Estimates, from a fitted model

Columns: ML-estimated refractive index n; ML-estimated modulus of rigidity [GPa]; ML-estimated formation enthalpy [eV/atom]
CuH4NF3 = 1.52 14.4 -1.21
KV2InSi2O11 = 1.82 36.2 -2.57
Sr3Sc2H12O12 = 1.66 26.5 -2.05
LiCoGeO4 = 1.99 71 -1.90
TlH2Br2Cl = 1.88 5.2 -0.70
K3RbNiCl6 = 1.55 8.3 -1.86
AgCaN = 2.82 45.4 -0.49
CsAlSe2O20H24 = 1.48 9.3 -1.16
Li5La6S4N4Cl3 = 2.34 34.7 -1.95
Mn3Fe2(SnO4)3 = 2.14 65 -1.92
Sr3Ca2H2S6 = 2.10 23.3 -1.84
CaNi(HfO3)2 = 2.05 94 -3.20
Lu3Tb5O12 = 1.95 69 -3.86
Mg0.38Sr0.62O = 1.82 64 -3.06
AgScF4 = 1.59 26.3 -3.20
Si0.67Ge0.33O2 = 1.59 39.3 -2.77
K2Ni1.6Pt0.4S3O12 = 1.63 26.7 -1.67
Li2W2S7 = 2.64 12.6 -0.76
TbYO3 = 1.98 74 -3.89
TlIO4 = 2.05 14.2 -0.51
monoclinic Y3Si3O10F0.8Cl0.2 (P21/c, monoclinic) = 1.74 62 -3.63
KH3Cu2As2O8F2 = 1.67 25.5 -1.47
Ba3Ti3SbBr18Cl5 = 2.07 7.2 -1.63
Rb3Bi6BrO10 = 2.13 16.6 -1.43
NH4HgBr3 = 1.90 6.2 -0.51
Na2Mo0.15S0.85O3 = 1.56 18.3 -1.90
Li2CuS2O12H8 = 1.55 18.7 -1.41
Pb0.3Mn0.7F2 = 1.57 27.6 -2.75
SrPrInO4 = 2.04 61 -2.94
K5BeAlSe5 = 1.96 10.7 -1.35
BiSCl0.08I0.92 = 3.36 12.5 -0.42
BaBr2(H2O)6 = 1.58 10.0 -1.27